Approximate values from a learned model for materials that may not exist (not simulated directly).

Calculations on N₂OSrW (Pna2₁) with ML-r²SCANh yield a clamped-ion dielectric permittivity ε(∞) of 7.2.
Calculations on HfMg₆O₈ (Fm3̄m) with ML-DFT-HSE06 yield a clamped-ion dielectric permittivity ε(∞) of 3.1.
Calculations on F₃Mn (C2/c) with ML-DFT-HSE06 yield a clamped-ion dielectric permittivity ε(∞) of 2.8.
Calculations on O₈SiZr₃ (I4̄2m) with ML-DFT-r2SCAN yield an ion-clamped dielectric constant (r²SCAN) of 4.6.